Surrogate-model predictions

Calculations on cubic CdTe(100) with a tetragonal TiAl(110) overlayer with ML-predicted r²SCAN+rVV10 (remark: this method failed a lab check: work of separation) yield a work of separation per unit area of 1.46 J/m2.